Surrogate-model predictions

Within ML-r2SCAN+rVV10, P63/mmc Sr(0001) on P4/nmm ZrSiS(001) is found to have an interfacial work of separation of 1.5 J/m².
Within ML-r2SCAN+rVV10, Fm-3m HgPo(100) on F-43m YNiSb(110) (remark: this method failed a lab check: work of separation) is found to have an interfacial work of separation of 1.7 J/m².